ML estimates for known or invented materials (not simulated directly)

Rb2FrInF6 (Cmcm) | ML-DFT-HSE06 | ε∞: 2.11
CuNi12Ir3 (I4/mmm) | ML-DFT-PBEsol | room-temperature resistivity: 14.4 μΩ-cm
NiAl(110) on top of YAlO3(001) (orthorhombic perovskite structure) | ML-r²SCAN+rVV10 with HSE06 band edges | n-type SBH: 3.33 eV
Rb2Ca2PaSe6 (C2/m) | ML-r²SCAN+rVV10 | conduction-band effective mass: 9.0 m_e
Ti6AuSn2 (P-62m) | ML-DFT-r2SCAN | plasma frequency ωp: 2.12 eV
ScPtZn2 (I4/mmm) | ML-DFT-r2SCAN | K0: 127 GPa
Cu4Sn (P4/mbm) | ML-DFT-PBEsol | formation enthalpy: 0.02 eV per atom
junction between LaGa0.75Sc0.25O3 and AgNbO3 grown on BiGa0.75In0.25O3(001) | an ML model of a dielectric-dependent hybrid+SOC (remark: this method failed a lab check) | conduction-band edge of AgNbO3 above that of LaGa0.75Sc0.25O3: -3.36 eV
Ra2Ge6O13 (C2/m), (110) surface | ML-DFT-r2SCAN | E_surf: 0.75 J m-2
amorphous Hf60Zr33Ti7 oxide | ML-r²SCAN with HSE06's shift (remark: a learned potential made the glass; this method failed a lab check) | estimated optical band gap Eg from the Tauc plot: 4.59 eV
monolayer PtSe2 on Al(110) | ML-r²SCAN+rVV10 | ideal work of separation (unrelaxed): 0.85 J m-2
CrO3 (Ama2), interstitial Ba | ML-r²SCAN+rVV10 with HSE06 band edges (remark: further charges may be stable) | (0/1+) level relative to the valence band maximum: 2.63 eV
R-3c Al2O3(01-12) covered by Imma Zn2SnO4(100) [spinel (110)] | ML-r²SCAN+rVV10 (remark: this method failed a lab check) | work of interfacial separation: 1.82 J m-2
VTiS3 (2L) | ML-r²SCAN+rVV10 (remark: this method failed a lab check) | interlayer separation energy: 0.359 J m-2
ZrCl2 (2L) | ML-r²SCAN+rVV10 (remark: this method failed a lab check) | interlayer separation energy: 0.251 J m-2
glassy Hf0.32Zr0.31Al0.27Sc0.1O1.815 | ML-r²SCAN+rVV10 (remark: a learned potential made the glass) | modulus of elasticity in tension: 145 GPa
La0.5Bi0.5ScO3/NaSbO3 on LaScO3(001) | an ML model of a dielectric-dependent hybrid+SOC (remark: this method failed a lab check) | conduction-band edge of NaSbO3 above that of La0.5Bi0.5ScO3: -2.39 eV
Ti6FeC7 (R-3) | ML-DFT-r2SCAN | room-temperature resistivity: 33.8 μΩ-cm
post-spinel NaRu2O4, (100) slab | ML-DFT-r2SCAN | work function: 3.05 eV
junction between GaP0.375Sb0.625 and In0.125Ga0.875As grown on AlSb(001) | ML-HSE06+SOC (remark: this method failed a lab check) | valence-band edge of GaP0.375Sb0.625 above that of In0.125Ga0.875As: 0.15 eV
Ag3CoGa8 (Pm-3m) | ML-DFT-r2SCAN | K0: 86 GPa
MgCd2O3 (Cmcm) | ML-DFT-HSE06 | estimated bandgap: 1.84 eV
glassy Al0.64Si0.32Ta0.04O1.7 | ML-DFT-HSE06 (remark: a learned potential made the glass) | estimated bandgap with tail states: 5.46 eV
CuZn(110) on La-ended La2SiO5(010) (X1 oxyorthosilicate structure) | ML-r²SCAN+rVV10 with HSE06 band edges | n-type SBH: 2.48 eV